Every entry in this file is a machine-learned estimate of what the listed functional would return, not a calculated or measured result. Some random noise has been added.

The ML-HSE06 pairing energy (energy released on pairing) for neutral defects for Cl on C's site next to interstitial Pd in 4H-SiC (P63mc) is 2.58 eV.
The ML-HSE06 number for the binding energy (positive if they attract) (between neutral defects) of Wᵢ–Crᵢ in wurtzite BeO (P6₃mc) is 1.63 eV.
Here the binding energy for neutral defects (positive means attraction) for a complex of a Nb substitutional on Ga and a Nb substitutional on Ga (NbGa–NbGa) in beta-gallium oxide is given by ML-HSE06 as -0.6 eV.
Modelling an O–Zn defect pair (O(i)–Zn(Ti)) in anatase (TiO2) with ML-HSE06, one finds that the binding energy of the complex (neutral pair from neutral constituents, positive = bound) is 0.5 eV.
